# ML estimates (not first-principles results)

compound, space group, system, theory, energy to exchange two nearby atoms [eV]
Al₂CaGe₂, P3̄m1, "Al_Ge–Ge_Al double antisite, charge: 0", ML-r²SCAN, 2.36
SiSb2Mo2As2, Cm, "Mo and As on each other's sites, charge: 0", ML-r²SCAN, 4.04